{"compound": "Sr3La2UAs6", "space_group": "C2/m", "method": "ML-r2SCAN+rVV10", "compressional wave velocity [km s⁻¹]": 4.3}
{"compound": "BaAs", "space_group": "P-62m", "method": "ML-r2SCAN+rVV10", "compressional wave velocity [km s⁻¹]": 3.5}
{"compound": "C3Li8Cl5N2IrO2Os", "space_group": "P-1", "method": "ML-r2SCAN+rVV10", "compressional wave velocity [km s⁻¹]": 3.8}
{"compound": "Y4CuIn3", "space_group": "I4/mmm", "method": "ML-r2SCAN meta-GGA", "compressional wave velocity [km s⁻¹]": 4.1}
{"compound": "La5Al15Ga2CoCu3", "space_group": "P4/mmm", "method": "ML-r2SCAN meta-GGA", "compressional wave velocity [km s⁻¹]": 5.7}
{"compound": "C4H8N2O2S", "space_group": "P-1", "method": "ML-r2SCAN meta-GGA", "compressional wave velocity [km s⁻¹]": 3.9}
{"compound": "La9Mg3Ni2Bi4", "space_group": "P-1", "method": "ML-r2SCAN meta-GGA", "compressional wave velocity [km s⁻¹]": 3.3}
{"compound": "Ba2LaAu6", "space_group": "P6/mmm", "method": "ML-r2SCAN meta-GGA", "compressional wave velocity [km s⁻¹]": 2.7}
{"compound": "LaSrPtP2", "space_group": "P4/nmm", "method": "ML-r2SCAN meta-GGA", "compressional wave velocity [km s⁻¹]": 4.5}
{"compound": "BaAc2ThGeS3", "space_group": "P4/mmm", "method": "ML-r2SCAN meta-GGA", "compressional wave velocity [km s⁻¹]": 4.2}
{"compound": "MoRh2B4", "space_group": "Immm", "method": "ML-r2SCAN meta-GGA", "compressional wave velocity [km s⁻¹]": 7.7}
{"compound": "Al6In2Fe2Co6Ge3", "space_group": "P2_1/m", "method": "ML-r2SCAN meta-GGA", "compressional wave velocity [km s⁻¹]": 5.8}
{"compound": "Zr3CrB7", "space_group": "Cmcm", "method": "ML-r2SCAN meta-GGA", "compressional wave velocity [km s⁻¹]": 9.2}
{"compound": "W4MoCr", "space_group": "P4/mmm", "method": "ML-r2SCAN meta-GGA", "compressional wave velocity [km s⁻¹]": 5.6}
{"compound": "Cu2Mg3", "space_group": "P6_3/mmc", "method": "ML-r2SCAN meta-GGA", "compressional wave velocity [km s⁻¹]": 5.4}
{"compound": "Ho5Co2Sb", "space_group": "I4/mcm", "method": "ML-r2SCAN meta-GGA", "compressional wave velocity [km s⁻¹]": 3.2}
{"compound": "Ag2AlSe3", "space_group": "Cc", "method": "ML-r2SCAN+rVV10", "compressional wave velocity [km s⁻¹]": 3.5}
{"compound": "Hf2CoAg3Al2", "space_group": "P3m1", "method": "ML-r2SCAN meta-GGA", "compressional wave velocity [km s⁻¹]": 4.6}
{"compound": "Ca3Zn4Co4", "space_group": "Immm", "method": "ML-r2SCAN meta-GGA", "compressional wave velocity [km s⁻¹]": 4.6}
{"compound": "AgAu5", "space_group": "Cmm2", "method": "ML-r2SCAN meta-GGA", "compressional wave velocity [km s⁻¹]": 3.1}
{"compound": "Ba2S3Al", "space_group": "R-3m", "method": "ML-r2SCAN meta-GGA", "compressional wave velocity [km s⁻¹]": 4.3}
{"compound": "Rh2GeSb", "space_group": "Pmn2_1", "method": "ML-r2SCAN meta-GGA", "compressional wave velocity [km s⁻¹]": 5.2}
{"compound": "NbTaSi2", "space_group": "P4/mmm", "method": "ML-r2SCAN meta-GGA", "compressional wave velocity [km s⁻¹]": 6.2}
{"compound": "CsV3O6(IrO3)2", "space_group": "P6_3", "method": "ML-r2SCAN meta-GGA", "compressional wave velocity [km s⁻¹]": 4.5}
{"compound": "ScCr2Si2", "space_group": "I4/mmm", "method": "ML-r2SCAN meta-GGA", "compressional wave velocity [km s⁻¹]": 6.6}
{"compound": "Ba2NiPdAl", "space_group": "P4/nmm", "method": "ML-r2SCAN meta-GGA", "compressional wave velocity [km s⁻¹]": 2.8}
{"compound": "Mg3Cu3Ag4Ge2", "space_group": "P1", "method": "ML-r2SCAN meta-GGA", "compressional wave velocity [km s⁻¹]": 4.2}
{"compound": "BaMg5In6", "space_group": "Pmmm", "method": "ML-r2SCAN meta-GGA", "compressional wave velocity [km s⁻¹]": 3.6}
{"compound": "Mg3InGa6Si3As13", "space_group": "I2_12_12_1", "method": "ML-r2SCAN+rVV10", "compressional wave velocity [km s⁻¹]": 5.1}
{"compound": "SrPtCuP2", "space_group": "I-4m2", "method": "ML-r2SCAN meta-GGA", "compressional wave velocity [km s⁻¹]": 4.9}
{"compound": "CaPb3W4O16", "space_group": "P-4", "method": "ML-r2SCAN meta-GGA", "compressional wave velocity [km s⁻¹]": 3.6}
{"compound": "BaZnAg2", "space_group": "Fm-3m", "method": "ML-r2SCAN meta-GGA", "compressional wave velocity [km s⁻¹]": 2.9}